Surrogate-model predictions for possibly hypothetical materials.

Ba2ZnTeSe5 (Cmc21), (100) surface by ML-r2SCAN+rVV10 -> specific surface energy 0.57 J m-2